Crystal	Method	Remark	Elastic modulus [GPa]
amorphous K44Co38Na11Al7 oxide	ML-r2SCAN+rVV10	a learned potential made the glass	37
a-B-C-O (30 at.% C and 3 at.% O, balance B, ρ = 2.334 g/cm³)	ML-r2SCAN+rVV10	a learned potential made the glass	303
amorphous Ca89Ta11 oxide	ML-r2SCAN+rVV10	a learned potential made the glass	73
amorphous aluminum indium tellurium oxide (Al0.51In0.3Te0.19O1.595)	ML-r2SCAN+rVV10	a learned potential made the glass	106